Surrogate-model predictions for known or invented materials.

* Cu host with Se solute at T = 500 K: ML-r2SCAN meta-GGA free energy of segregation to grain boundaries -0.83 eV
* Ag host with Pb solute at T = 450 K: ML-r2SCAN meta-GGA free energy of segregation to grain boundaries -0.33 eV
* Ti host with Mn solute at T = 550 K: ML-r2SCAN meta-GGA free energy of segregation to grain boundaries -0.17 eV
* Ag host with Mg solute at T = 850 K: ML-r2SCAN meta-GGA free energy of segregation to grain boundaries -0.13 eV
* W host with Ge solute at T = 650 K: ML-r2SCAN meta-GGA free energy of segregation to grain boundaries -1.51 eV
* Ag host with Ga solute at T = 600 K: ML-r2SCAN meta-GGA free energy of segregation to grain boundaries -0.19 eV
* Pt host with I solute at T = 600 K: ML-r2SCAN meta-GGA free energy of segregation to grain boundaries -1.03 eV
* O in Mo at 600 K: ML-r2SCAN meta-GGA free energy of segregation to grain boundaries -2.68 eV
* Cu host with Sc solute at T = 650 K: ML-r2SCAN meta-GGA free energy of segregation to grain boundaries -0.81 eV
* Al host with Ca solute at T = 650 K: ML-r2SCAN meta-GGA free energy of segregation to grain boundaries -1.08 eV
* Pt host with N solute at T = 900 K: ML-r2SCAN meta-GGA free energy of segregation to grain boundaries -0.31 eV
* Cu host with O solute at T = 650 K: ML-r2SCAN meta-GGA free energy of segregation to grain boundaries -0.83 eV
* W host with Cr solute at T = 750 K: ML-r2SCAN meta-GGA free energy of segregation to grain boundaries -0.59 eV
* La in Ru at 700 K: ML-r2SCAN meta-GGA free energy of segregation to grain boundaries -1.60 eV
* Ag host with Pb solute at T = 800 K: ML-r2SCAN meta-GGA free energy of segregation to grain boundaries -0.28 eV
* Al host with Ru solute at T = 400 K: ML-r2SCAN meta-GGA free energy of segregation to grain boundaries -0.49 eV
* Sb in Ti at 550 K: ML-r2SCAN meta-GGA free energy of segregation to grain boundaries -0.31 eV
* Mo host with Cl solute at T = 850 K: ML-r2SCAN meta-GGA free energy of segregation to grain boundaries -2.20 eV
* Cu host with Hf solute at T = 400 K: ML-r2SCAN meta-GGA free energy of segregation to grain boundaries -0.88 eV
* Al host with Ga solute at T = 550 K: ML-r2SCAN meta-GGA free energy of segregation to grain boundaries -0.23 eV
* Al host with As solute at T = 900 K: ML-r2SCAN meta-GGA free energy of segregation to grain boundaries -0.46 eV
* Ni host with Mg solute at T = 650 K: ML-r2SCAN meta-GGA free energy of segregation to grain boundaries -0.56 eV
* Ru host with Te solute at T = 450 K: ML-r2SCAN meta-GGA free energy of segregation to grain boundaries -1.04 eV
* Cu host with N solute at T = 700 K: ML-r2SCAN meta-GGA free energy of segregation to grain boundaries -0.59 eV
* Pd host with Os solute at T = 900 K: ML-r2SCAN meta-GGA free energy of segregation to grain boundaries -0.18 eV
* Ru host with B solute at T = 550 K: ML-r2SCAN meta-GGA free energy of segregation to grain boundaries -1.67 eV
* Ag host with Ba solute at T = 500 K: ML-r2SCAN meta-GGA free energy of segregation to grain boundaries -1.41 eV
* Zr impurity in HCP Co at T = 800 K: ML-r2SCAN meta-GGA free energy of segregation to grain boundaries -0.88 eV
* Cu host with Mg solute at T = 450 K: ML-r2SCAN meta-GGA free energy of segregation to grain boundaries -0.48 eV
* Al host with W solute at T = 850 K: ML-r2SCAN meta-GGA free energy of segregation to grain boundaries -0.35 eV
* Ir host with Ru solute at T = 450 K: ML-r2SCAN meta-GGA free energy of segregation to grain boundaries -0.09 eV
* W host with Be solute at T = 600 K: ML-r2SCAN meta-GGA free energy of segregation to grain boundaries -1.86 eV